{"formula": "Pm-3m Na3OCl(100) on P42/mnm MgSb2O6(100)", "xc": "ML-r2SCAN+rVV10", "remark": "this method failed a lab check", "work of separation (WoS) [J m-2]": 1.62}
{"formula": "Ba₂ZnSb₂(110) [Ibam]/Au(100) [Fm3̄m] interface", "xc": "ML-r2SCAN+rVV10", "remark": "this method failed a lab check", "work of separation (WoS) [J m-2]": 1.38}
{"formula": "CaCl₂(100) [Pnnm]/NaBr(100) [Fm3̄m] interface", "xc": "ML-r2SCAN+rVV10", "remark": "this method failed a lab check", "work of separation (WoS) [J m-2]": 0.27}
{"formula": "FeCo(110) [Pm3̄m]/CoB(110) [Pnma] interface", "xc": "ML-r2SCAN+rVV10", "remark": "this method failed a lab check", "work of separation (WoS) [J m-2]": 4.65}
{"formula": "CaAgP(0001) [P6̄2m]/MgO(100) [Fm3̄m] interface", "xc": "ML-r2SCAN+rVV10", "remark": "this method failed a lab check", "work of separation (WoS) [J m-2]": 0.60}
{"formula": "Ti₃AlC₂(0001) [P6₃/mmc]/TiAl₃(101) [I4/mmm] interface", "xc": "ML-r2SCAN+rVV10", "remark": "this method failed a lab check", "work of separation (WoS) [J m-2]": 3.90}
{"formula": "I4/mcm Ta2Si(101) on Fd-3m YNi2(100), fit 3", "xc": "ML-r2SCAN+rVV10", "remark": "this method failed a lab check", "work of separation (WoS) [J m-2]": 3.98}
{"formula": "I-42m Ag2BaGeS4(110) on R-3m KNdS2(0001)", "xc": "ML-r2SCAN+rVV10", "remark": "this method failed a lab check", "work of separation (WoS) [J m-2]": 0.61}
{"formula": "Zr₂Si(101) [I4/mcm]/GeSb₂Te₄(0001) [R3̄m] interface, fit 2", "xc": "ML-r2SCAN+rVV10", "remark": "this method failed a lab check", "work of separation (WoS) [J m-2]": 1.70}
{"formula": "Cmcm ScSi(010) on I-42d CuInSe2(110)", "xc": "ML-r2SCAN+rVV10", "remark": "this method failed a lab check", "work of separation (WoS) [J m-2]": 1.42}
{"formula": "Au(110) [Fm3̄m]/AlO₂H(100) [Pnma] interface", "xc": "ML-r2SCAN+rVV10", "remark": "this method failed a lab check", "work of separation (WoS) [J m-2]": 0.53}
{"formula": "In(101) [I4/mmm]/Th(100) [Fm3̄m] interface", "xc": "ML-r2SCAN+rVV10", "remark": "this method failed a lab check", "work of separation (WoS) [J m-2]": 2.08}
{"formula": "Pd₃B(010) [Pnma]/Si₂N₂O(100) [Cmc2₁] interface", "xc": "ML-r2SCAN+rVV10", "remark": "this method failed a lab check", "work of separation (WoS) [J m-2]": 2.41}
{"formula": "FeAs₂(101) [Pnnm]/NbAu₂(112̄0) [P6/mmm] interface, fit 2", "xc": "ML-r2SCAN+rVV10", "remark": "this method failed a lab check", "work of separation (WoS) [J m-2]": 3.11}
{"formula": "CuRhO₂(101̄1) [R3̄m]/SrGa₄(112) [I4/mmm] interface", "xc": "ML-r2SCAN+rVV10", "remark": "this method failed a lab check", "work of separation (WoS) [J m-2]": 2.68}
{"formula": "Co₂MnSi(111) [Fm3̄m]/Ca₂Sn(001) [Pnma] interface", "xc": "ML-r2SCAN+rVV10", "remark": "this method failed a lab check", "work of separation (WoS) [J m-2]": 2.32}
{"formula": "PrHg(100) [Pm3̄m]/MgAsSe₃(0001) [R3̄] interface", "xc": "ML-r2SCAN+rVV10", "remark": "this method failed a lab check", "work of separation (WoS) [J m-2]": 3.59}
{"formula": "KNbO₃(100) [Amm2]/CsF(100) [Fm3̄m] interface", "xc": "ML-r2SCAN+rVV10", "remark": "this method failed a lab check", "work of separation (WoS) [J m-2]": 0.47}
{"formula": "Mo₂GaC(0001) [P6₃/mmc]/Cu₂CdSiTe₄(110) [I4̄2m] interface", "xc": "ML-r2SCAN+rVV10", "remark": "this method failed a lab check", "work of separation (WoS) [J m-2]": 2.64}
{"formula": "Ti₂AlN(0001) [P6₃/mmc]/LaCuOS(101) [P4/nmm] interface", "xc": "ML-r2SCAN+rVV10", "remark": "this method failed a lab check", "work of separation (WoS) [J m-2]": 2.56}
{"formula": "Ia-3 Gd2O3(110) on Fm-3m LiCl(100)", "xc": "ML-r2SCAN+rVV10", "remark": "this method failed a lab check", "work of separation (WoS) [J m-2]": 0.86}
{"formula": "La(0001) [P6₃/mmc]/RbMnF₃(100) [Pm3̄m] interface", "xc": "ML-r2SCAN+rVV10", "remark": "this method failed a lab check", "work of separation (WoS) [J m-2]": 1.42}
{"formula": "Pt(111) [Fm3̄m]/Nb(111) [Im3̄m] interface", "xc": "ML-r2SCAN+rVV10", "remark": "this method failed a lab check", "work of separation (WoS) [J m-2]": 5.35}
{"formula": "I-42d CuAlS2(101) on P4/nmm SnO(001)", "xc": "ML-r2SCAN+rVV10", "remark": "this method failed a lab check", "work of separation (WoS) [J m-2]": 0.42}